Surrogate-model predictions

[surrogate r2SCAN+rVV10] film of cubic TiRu(110) on α-BaCu2Se2(001) (remark: this method failed a lab check: work of separation): work of separation = 2.8 J/m²
[surrogate r2SCAN+rVV10] I4/mmm Ba2HfS4(001) on Pnna GeAsSe(001): work of separation = 0.32 J/m²
[surrogate r2SCAN+rVV10] film of cubic ScPd3(100) on tetragonal Pd4S(110): work of separation = 3.99 J/m²
[surrogate r2SCAN+rVV10] Im-3m Na(110) on P-3m1 CaZn2P2(0001) (remark: this method failed a lab check: work of separation): work of separation = 0.71 J/m²
[surrogate r2SCAN+rVV10] film of hexagonal CuS(0001) on tetragonal Sn(100): work of separation = 1.07 J/m²
[surrogate r2SCAN+rVV10] film of rhombohedral Pd20Te7(01-12) on L12 ScRh3(100): work of separation = 3.3 J/m²
[surrogate r2SCAN+rVV10] Fm-3m Co(100) on P-62m NaO(10-10) (remark: this method failed a lab check: work of separation): work of separation = 1.83 J/m²
[surrogate r2SCAN+rVV10] film of tetragonal Zr5Te4(100) on cubic ScNiBi(110) (remark: this method failed a lab check: work of separation): work of separation = 0.83 J/m²